rhombohedral TlPd3Na2 (R-3m); ML-r2SCAN; free-carrier plasma frequency 4.23 eV
tetragonal ordered SrMg0.2Zn0.8 (P4/mmm); ML-r2SCAN; free-carrier plasma frequency 4.53 eV
Al with Be in solid solution (800 K); ML-r2SCAN; free energy of grain boundary segregation -0.37 eV
La0.5Y0.5Al0.25Ga0.75O3/LaGa0.5Sc0.5O3 on KNbO3(001); an ML model of a dielectric-dependent hybrid with spin–orbit coupling (remark: this method failed a lab check); valence band discontinuity ΔE_v (positive if higher in La0.5Y0.5Al0.25Ga0.75O3) -0.07 eV
trigonal CdMg2O3 (P-3m1); ML-r²SCAN+rVV10; bulk elastic modulus 165 GPa
monoclinic NaPO3YH3(010) surface (P21/c), from the bulk band edges; ML-r2SCAN; ionisation energy 5.74 eV
triclinic C44H30N4(11-2) surface (P-1); ML-r2SCAN; ionisation energy 5.14 eV
WSSe monolayer (Se side down) on a niobium diselenide electrode; ML-r²SCAN+rVV10; unrelaxed work of separation W_sep 0.32 J/m^2